Learned estimates of DFT results:

[ML-DD-r2SCANH with spin-orbit coupling] Nd3Sc5O12 [Ia-3d] (remark: 4f levels left out): excess of the smallest direct bandgap over the fundamental bandgap at the DD-r2SCANH level = 0.000 eV
[ML-DD-r2SCANH with spin-orbit coupling] RbAlS2 [C2/c]: excess of the smallest direct bandgap over the fundamental bandgap at the DD-r2SCANH level = 0.019 eV